Surrogate-model predictions

With ML-predicted r2SCAN+rVV10, we obtain for NbO(100) [Pm-3m] deposited on TiSb₂(110) [I4/mcm] a work of separation of 2.4 J/m².

Calculations on Si₂N₂O(010) with a W(110) overlayer with ML-predicted r2SCAN+rVV10 (remark: this method failed its lab check) yield a work of separation of 2.66 J/m².

Calculations on 4H SiC(11-20) on Fm-3m LiH(100) with ML-predicted r2SCAN+rVV10 yield a work of separation of 1.54 J/m².

Calculations on MgTiO₃(10-14) [R-3] deposited on Ca₂Si(001) [Pnma] with ML-predicted r2SCAN+rVV10 yield a work of separation of 1.59 J/m².